Values estimated by a neural network for real and hypothetical materials.

Task: estimate the ML-DFT-r2SCAN result for WGdRaKO₆ (space group F4̄3m).
Answer: orientation-averaged linear expansion coefficient α(300 K) 9.0 10⁻⁶/K

Q: What does ML-r²SCAN+rVV10, quasi-harmonic to first order give for Sn₇VZr₅Sb₂ (space group R3̄m)?
A: The r²SCAN orientation-averaged coefficient of linear thermal expansion at 300 K is 10.9 10⁻⁶/K.

Q: What does ML-r²SCAN, quasi-harmonic to first order give for Pt₆Ni₅ (space group P2/m)?
A: The r²SCAN orientation-averaged coefficient of linear thermal expansion at 300 K is 10.6 10⁻⁶/K.

Task: estimate the ML-r²SCAN, quasi-harmonic to first order result for Te₃Zr₂Si₄ (space group P2₁/c).
Answer: r²SCAN orientation-averaged coefficient of linear thermal expansion at 300 K 11.3 10⁻⁶/K

Task: estimate the ML-r²SCAN, quasi-harmonic to first order result for Rh₂LaCa (space group P4/mmm).
Answer: r²SCAN orientation-averaged coefficient of linear thermal expansion at 300 K 12.5 10⁻⁶/K

Q: What does ML-r²SCAN+rVV10, quasi-harmonic to first order give for InY₄Ba₅O₇ (space group Imm2)?
A: The r²SCAN orientation-averaged coefficient of linear thermal expansion at 300 K is 10.8 10⁻⁶/K.

Q: What does ML-r²SCAN, quasi-harmonic to first order give for La₅Se₄I (space group R3̄m)?
A: The r²SCAN orientation-averaged coefficient of linear thermal expansion at 300 K is 12.7 10⁻⁶/K.

Task: estimate the ML-r²SCAN, quasi-harmonic to first order result for tantalum carbide (TaC) (space group R3).
Answer: r²SCAN orientation-averaged coefficient of linear thermal expansion at 300 K 4.9 10⁻⁶/K